hexagonal AlCMg4Pt2 in P-6m2; ML-r²SCAN; incompressibility: 106 GPa
rhombohedral CaSe8Ti4 in R-3m; ML-r²SCAN; incompressibility: 39 GPa
rhombohedral C6Mg2Mo2Ti5 in R3m; ML-r²SCAN; incompressibility: 165 GPa
ScZr2N3 in R32; ML-r2SCAN+rVV10; incompressibility: 252 GPa
Ca2MgZn3Al4 in P-4m2; ML-r²SCAN; incompressibility: 59 GPa
tetragonal Al5Ir4Pt in P4/m; ML-r²SCAN; incompressibility: 242 GPa
HfZn4Rh2 in P42/mnm; ML-r²SCAN; incompressibility: 143 GPa
Dy2Hf2O7 pyrochlore; ML-r2SCAN+rVV10; incompressibility: 191 GPa